Estimated by a model fitted to DFT

Task: estimate the estimated HSE result for the vacancy-K pair (Vac_{O}–K_{Hf}) in m-hafnium oxide.
Answer: pair binding energy (isolated defects minus complex) for (K_{Hf}–Vac_{O})²⁺ from K_{Hf}⁰ + Vac_{O}²⁺ 1.57 eV